Estimates for ideal, clean interfaces

1. orthorhombic iron diselenide (010) with a hexagonal niobium diboride (11-20) overlayer: estimated r2SCAN+rVV10 (remark: this method failed a lab check: work of separation) interfacial work of separation 1.2 J/m^2
2. cubic TmNiSb(100) with a cubic palladium diarsenide (100) overlayer: estimated r2SCAN+rVV10 (remark: this method failed a lab check: work of separation) interfacial work of separation 2.2 J/m^2
3. cubic LuNiSb(110) with a cubic sodium(100) overlayer: estimated r2SCAN+rVV10 (remark: this method failed a lab check: work of separation) interfacial work of separation 1 J/m^2
4. I4/mmm NbPd3(001) on Fm-3m YB12(100): estimated r2SCAN+rVV10 interfacial work of separation 5.3 J/m^2
5. P4/mmm FePt(100) on R3c LiTaO3(11-20): estimated r2SCAN+rVV10 (remark: this method failed a lab check: work of separation) interfacial work of separation 1.7 J/m^2
6. cubic nickel disilicide (110) with a cubic ZrMo2(111) overlayer: estimated r2SCAN+rVV10 interfacial work of separation 4.2 J/m^2
7. tetragonal CuAu(110) with a cubic gold(100) overlayer: estimated r2SCAN+rVV10 interfacial work of separation 2.7 J/m^2
8. cubic Mg3NF3(100) with an orthorhombic Pd3S(111) overlayer: estimated r2SCAN+rVV10 (remark: this method failed a lab check: work of separation) interfacial work of separation 1.4 J/m^2